Machine-learning estimates, not calculations

ML-estimated HSE06 hybrid DFT predicts that the P–Be complex (P_Si–Be_Si) in 3C-carborundum (#216) has a pairing energy for (Be_Si-P_Si)^0 from Be_Si^- + P_Si^+ (positive means attraction) of 0.57 eV.
ML-estimated HSE06 hybrid DFT predicts that the Li–La complex (Li_Zr–La_Zr) in monoclinic zirconium(IV) oxide has a pairing energy for (La_Zr-Li_Zr)^0 from La_Zr^- + Li_Zr^+ (positive means attraction) of 1.45 eV.